PtSiP in P2₁, Al on the P site / ML-r2SCAN with HSE06 band edges (remark: further charges may be stable) / acceptor ionization energy (-1/0): 0.09 eV
ordered AlSb₀.₂₅As₀.₇₅ in P-43m, C on the As site / ML-r2SCAN+rVV10 with HSE06 band edges (remark: further charges may be stable) / acceptor ionization energy (-1/0): 0.07 eV
Ag3Cu3P2S8 in P1, N on S's site / ML-r2SCAN with HSE06 band edges (remark: further charges may be stable) / acceptor ionization energy (-1/0): 0.27 eV
CdBi4As4S in R3m, O on As's site / ML-HSE06 (remark: further charges may be stable) / acceptor ionization energy (-1/0): 0.33 eV
Sm₂Ti₂O₅S₂ in I4/mmm, Zn on the Ti site / ML-r2SCAN with HSE06 band edges (remark: further charges may be stable; 4f levels left out) / acceptor ionization energy (-1/0): 0.00 eV
Zn3GaAlSe6 in R3, Li on Zn's site / ML-r2SCAN with HSE06 band edges (remark: further charges may be stable) / acceptor ionization energy (-1/0): 0.70 eV
GeSb4S7 in P21/m, Ni on Ge's site / ML-r2SCAN+rVV10 with HSE06 band edges (remark: further charges may be stable) / acceptor ionization energy (-1/0): 1.08 eV
RbHfF₅ in Cmce, Nb on the Hf site / ML-HSE06 (remark: further charges may be stable) / acceptor ionization energy (-1/0): 7.18 eV
YVO₄ in I4₁/amd, N on the O site / ML-r2SCAN with HSE06 band edges (remark: further charges may be stable) / acceptor ionization energy (-1/0): 2.30 eV
Zn2P2S6 in R-3, S vacancy / ML-r2SCAN with HSE06 band edges (remark: further charges may be stable) / acceptor ionization energy (-1/0): 2.48 eV
K₂HgSiTe₄ in I-42m, vacancy on the Hg sublattice / ML-r2SCAN with HSE06 band edges (remark: further charges may be stable) / acceptor ionization energy (-1/0): 0.39 eV
Ba₇Hf(BO₃)₆ in R-3, K on the Ba site / ML-r2SCAN with HSE06 band edges (remark: further charges may be stable) / acceptor ionization energy (-1/0): 1.45 eV